Estimated by a model fitted to DFT

{"formula": "2H-WSe2", "sg": "P63/mmc", "case": "Mg on W's site next to interstitial Cu", "xc": "ML-predicted hybrid DFT (HSE06)", "remark": "shallow levels aren't counted", "transition level above valence band (-1/-2) [eV]": 0.74}
{"formula": "β-Si₃N₄", "sg": "P6₃/m, No. 176", "case": "substitutional C on the Si site complexed with substitutional Zn on the Si site", "xc": "estimated hybrid DFT (HSE06)", "remark": "shallow levels aren't counted", "transition level below conduction band (+1/0) [eV]": 5.56}
{"formula": "GaN", "case": "Cuᵢ migration, q=+2", "xc": "ML-estimated DFT (r2SCAN)", "migration barrier [eV]": 0.81}
{"formula": "monoclinic ZrHfO₄", "sg": "Pc, No. 7", "case": "substitutional Se on the O site complexed with H in an interstitial position, an ordered alloy", "xc": "surrogate hybrid DFT (HSE06)", "binding energy (positive if they attract) (Fermi level at the conduction band's bottom) [eV]": 0.51}
{"formula": "bulk 2H-WS₂", "case": "Pdᵢ migration, q=+1", "xc": "surrogate hybrid DFT (HSE06)", "migration barrier [eV]": 0.75}
{"formula": "polar orthorhombic HfO₂", "sg": "Pca2₁, No. 29", "case": "substitutional Nb on the Hf site complexed with vanadium in an interstitial position", "xc": "ML-estimated hybrid DFT (HSE06)", "remark": "shallow levels aren't counted", "transition level above valence band (+1/0) [eV]": 4.03}
{"formula": "rhombohedral AlLaO₃", "case": "Mnᵢ migration, q=+1", "xc": "ML-estimated hybrid DFT (HSE06)", "migration barrier [eV]": 1.33}
{"formula": "bixbyite In₂O₃", "sg": "Ia-3, No. 206", "case": "substitutional Cd on the In site complexed with substitutional Mg on the In site", "xc": "ML-predicted hybrid DFT (HSE06)", "remark": "shallow levels aren't counted", "transition level below conduction band (0/-1) [eV]": 1.18}
{"formula": "zinc-blende GaAs", "sg": "F-43m", "case": "As on Ga's site next to Fe on Ga's site", "xc": "ML-hybrid DFT (HSE06)", "binding energy (positive if they attract) (As_Ga(0) + Fe_Ga(-1) → As_Ga–Fe_Ga(-1)) [eV]": 0.12}
{"formula": "CaF2", "sg": "Fm-3m", "case": "Al on Ca's site next to a vacancy of Ca", "xc": "ML-predicted hybrid DFT (HSE06)", "binding energy (positive if they attract) (between neutral defects) [eV]": 7.64}
{"formula": "ZrO2", "sg": "P42/nmc", "case": "Ga migration by the interstitial mechanism, tetragonal, charge +3", "xc": "ML-estimated DFT (r2SCAN)", "migration barrier [eV]": 1.99}
{"formula": "4H-SiC", "case": "substitutional Ge on the Si site complexed with substitutional W on the C site", "xc": "ML-predicted hybrid DFT (HSE06)", "binding energy (positive if they attract) (Ge_Si(0) + W_C(0) → Ge_Si–W_C(0)) [eV]": 0.11}
{"formula": "α-Al₂O₃", "sg": "R-3c, No. 167", "case": "substitutional Mn on the Al site complexed with vanadium in an interstitial position", "xc": "ML-predicted hybrid DFT (HSE06)", "binding energy (positive if they attract) (between neutral defects) [eV]": 4.21}
{"formula": "rutile TiO2", "sg": "P42/mnm", "case": "vacancy of Ti next to interstitial Fe", "xc": "ML-estimated hybrid DFT (HSE06)", "binding energy (positive if they attract) (v_Ti(-4) + Fe_i(+2) → v_Ti–Fe_i(-2)) [eV]": 1.47}
{"formula": "wurtzite BeO", "case": "Taᵢ migration, q=+3", "xc": "ML-estimated DFT (r2SCAN)", "migration barrier [eV]": 2.03}
{"formula": "AlN", "case": "substitutional Fe on the Al site complexed with substitutional Te on the N site", "xc": "surrogate hybrid DFT (HSE06)", "binding energy (positive if they attract) (Fe_Al(-1) + Te_N(0) → Fe_Al–Te_N(-1)) [eV]": 1.27}